Estimated by a model fitted to DFT

| Compound | Functional | Remark | Work of separation [J/m²] |
|---|---|---|---|
| cubic Bi$_{2}$Ir$_{2}$O$_{7}$(100) grown on monoclinic TaSb$_{2}$(20-1) | ML-predicted r2SCAN+rVV10 | - | 1.39 |
| cubic LuS(100) grown on cubic InAs(100) | ML-predicted r2SCAN+rVV10 | this method failed a lab check: work of separation | 1.11 |
| tetragonal AgAlSe$_{2}$(110) grown on tetragonal AgInS$_{2}$(110) | ML-predicted r2SCAN+rVV10 | - | 1.05 |
| hexagonal Ru(10-10) grown on tetragonal IrO$_{2}$(100) | ML-predicted r2SCAN+rVV10 | - | 3.52 |